Values estimated by a neural network (not calculations)

| compound | symmetry | case | theory | surface energy [J/m2] |
|---|---|---|---|---|
| HgNi3V4O14 | Pmna | (110) surface | ML-r²SCAN | 0.70 |
| (011̄2)-oriented rhombohedral MnAg₄Sn₃Te₈ surface | R3̄m, no. 166 | - | ML-r²SCAN | 0.32 |
| Mg2TaMn5Fe3 | I-43m | (110) surface | ML-r²SCAN | 1.73 |
| (100)-oriented cubic AcB₆ surface | Pm3̄m, no. 221 | - | ML-r²SCAN | 2.46 |
| (101̄5)-oriented hexagonal Mo₃N₂ surface | P6₃/mmc, no. 194 | - | ML-r²SCAN | 2.82 |
| (202̄1)-oriented hexagonal GaBi₂ surface | P6/mmm, no. 191 | - | ML-r2SCAN+rVV10 | 0.43 |
| (111)-oriented cubic V₆CoSc surface | Pm3̄, no. 200 | - | ML-r²SCAN | 2.34 |
| (112̄0)-oriented rhombohedral Ti₂Nb₃Co₄CuGe₅ surface | R3m, no. 160 | - | ML-r²SCAN | 2.38 |
| (101̄)-oriented monoclinic NaGaP surface | C2/m, no. 12 | - | ML-r²SCAN | 0.40 |
| hexagonal (SBr₃)(BBr₄) | P6₃mc, no. 186 | (101̄1) face | ML-r2SCAN+rVV10 | 0.13 |
| (331)-oriented rock salt WN surface | - | - | ML-r²SCAN | 1.50 |
| (100)-oriented monoclinic Cs₄Fe₂O₅ surface | P2₁/c, no. 14 | - | ML-r2SCAN+U | 0.26 |